Surrogate-model predictions

According to surrogate r²SCAN+rVV10, HfSi(210) on KI(100) (remark: this method failed a lab check: work of separation) has a work of separation of 0.54 J/m².
At the surrogate r²SCAN+rVV10 level, CoPt(101) on TaSe3(10-1) shows a work of separation of 0.88 J/m².